Machine-learning estimates, not calculations

formula & method & remark & work of separation [J/m^2] \\
\hline
La$_{4}$O$_{4}$Se$_{3}$(100) covered by Sc$_{5}$Ge$_{3}$(0001) & ML-r²SCAN+rVV10 & this method failed a lab check: work of separation & 1.91 \\
Fm-3m Rb2PtCl6 (100)/Fm-3m Rb2PbCl6 (110) & ML-r²SCAN+rVV10 & - & 0.14 \\
NbRu(110) covered by Rh(100) & ML-r²SCAN+rVV10 & - & 6.2 \\
B$_{6}$P(10$\bar{1}$1) covered by Na$_{2}$Te(110) & ML-r²SCAN+rVV10 & - & 1.16 \\